Neural-network predictions (not simulated directly)

When LaBeSbS in R-3m (temperature: 300 K) is calculated with ML-r²SCAN+rVV10, the frequency at 90% cumulative lattice thermal conductivity is 107 cm-1.
When Rb2CoSiO4 in Cmc2_1 (temperature: 300 K) is calculated with ML-r²SCAN+U, the frequency at 90% cumulative lattice thermal conductivity is 183 cm-1.
We ran ML-r2SCAN on BaSrCuH4F in Ama2 (temperature: 300 K) and found that its frequency at 90% cumulative lattice thermal conductivity is 96 cm-1.
We ran ML-r2SCAN on La2ZrSe5 in Pnma (temperature: 300 K) and found that its frequency at 90% cumulative lattice thermal conductivity is 117 cm-1.